Estimates for ideal, clean interfaces

Crystal & Method & Remark & Work of separation [J/m²] \\
\hline
IrO$_2$(100) [P4$_2$/mnm] grown on BP(110) [F$\bar{4}$3m] & ML-estimated r2SCAN+rVV10 & this method failed a lab check: work of separation & 5.7 \\
Ru(0001) [P6$_3$/mmc] grown on CuInSe$_2$(101) [I$\bar{4}$2d] & ML-estimated r2SCAN+rVV10 & this method failed a lab check: work of separation & 2.1 \\
Zn(0001) [P6$_3$/mmc] grown on HfMo$_2$(111) [Fd$\bar{3}$m] & ML-estimated r2SCAN+rVV10 & - & 3.5 \\
MgO$_2$H$_2$(0001) [P$\bar{3}$m1] grown on MoO$_3$(100) [Pnma] & ML-estimated r2SCAN+rVV10 & - & 0.4 \\